These calculated values have been blurred a little, so none is exact

approximate HSE06 run on anatase titanium(IV) oxide [I4_1/amd], pair made of an aluminum-for-titanium substitution and a niobium-for-titanium substitution (remark: the host may rearrange around Al_Ti–Nb_Ti(+2); the host may rearrange around Al_Ti(+1)) finished: binding energy of the complex (Al(Ti) (q = +1) + Nb(Ti) (q = +1) -> (Al(Ti)-Nb(Ti)) (q = +2), positive means attraction) = 0.02 eV